ML-DFT (r2SCAN) gives a (001)-oriented surface of rhenium silver silicide ReAgSi in #129 a work function of 4.0 eV. ML-DFT (r2SCAN) predicts that a (211)-oriented surface of nickel tin antimonide Ni<sub>2</sub>Sn<sub>3</sub>Sb in #224 has a work function of 4.4 eV. ML-DFT (r2SCAN) predicts that the (0001) surface of Er in P63/mmc has a work function of 3.5 eV. ML-DFT (r2SCAN) predicts that a (001)-oriented surface of thulium copper antimonide TmCuSb<sub>2</sub> in #129 has a work function of 4.8 eV. ML-DFT (r2SCAN) gives the (101) surface of Ba4Mg3In2AsRh in I4/mmm a work function of 2.4 eV. ML-DFT (r2SCAN) gives a (211)-oriented surface of intermetallic Li<sub>2</sub>Al in #140 a work function of 3.3 eV. ML-DFT (r2SCAN) gives a (11-21)-oriented surface of intermetallic Mg<sub>2</sub>In in #189 a work function of 3.8 eV. ML-DFT (r2SCAN) gives the (111) surface of Na5Sb in Pmmn a work function of 2.4 eV. ML-DFT (r2SCAN) gives a (331)-oriented surface of OTaOs<sub>2</sub> in #225 a work function of 4.7 eV. ML-DFT (r2SCAN) gives the (111) surface of Ti4AuAl11 in I4/mmm a work function of 4.4 eV. ML-DFT (r2SCAN) predicts that a (100)-oriented surface of intermetallic IrMg in #221 has a work function of 3.7 eV. ML-DFT (r2SCAN) predicts that a (20-1)-oriented surface of intermetallic La<sub>3</sub>Zn<sub>4</sub>Sn<sub>2</sub> in #12 has a work function of 3.2 eV.